{"formula": "C8H10N2O7S", "sg": "P-1, No. 2", "xc": "ML-r²SCAN", "electronic permittivity by r2SCAN": 2.79}